Estimates for ideal, clean interfaces

RuAl(110) in contact with ZnTiO3(0001) | estimated r2SCAN+rVV10 (remark: this method failed a lab check: a work of adhesion's change between two substrates) | work of separation 1.28 J/m²
ZrTe5(010) on top of CaAgP(10-10) | estimated r2SCAN+rVV10 (remark: this method failed a lab check: work of separation) | work of separation 0.83 J/m²
Zr3Te(110) on top of Ta(100) | estimated r2SCAN+rVV10 | work of separation 4.02 J/m²
TmAu(110) on top of Pd2Ge(10-10) | estimated r2SCAN+rVV10 | work of separation 3.02 J/m²
IrSi(101) on top of LuPd(100) | estimated r2SCAN+rVV10 | work of separation 3.99 J/m²
PtSi(011) on top of Li(100) | estimated r2SCAN+rVV10 | work of separation 2.22 J/m²
P4/mmm MnPt(001) on Pm-3m ZrRh3(100) | estimated r2SCAN+rVV10 | work of separation 5.54 J/m²
Pm-3m ScAl3(110) on I-42d MgSiAs2(101) | estimated r2SCAN+rVV10 (remark: this method failed a lab check: work of separation) | work of separation 1.86 J/m²